Neural-network predictions for known or invented materials (not calculations):

## Ba3ZnAg2 [P4/mmm]
ML-r2SCAN results
bulk-to-shear modulus ratio: 1.91

## Sc2NiPSi [Cmmm]
ML-r2SCAN results
bulk-to-shear modulus ratio: 1.58

## SrAl2Ga2SnBr16 [C2/m]
ML-r2SCAN results
bulk-to-shear modulus ratio: 2.35

## LaMgGaAl2 [Imm2]
ML-r2SCAN results
bulk-to-shear modulus ratio: 1.54

## Ag5Se8 [C2/m]
ML-r2SCAN results
bulk-to-shear modulus ratio: 3.95

## Y2Au4Ga3Sn [P-4m2]
ML-r2SCAN results
bulk-to-shear modulus ratio: 4.07

## Dy3Ir4Ge4 [Immm]
ML-r2SCAN results
bulk-to-shear modulus ratio: 2.25

## Ta3Ti10Ru6N6 [P3m1]
ML-r2SCAN results
bulk-to-shear modulus ratio: 1.91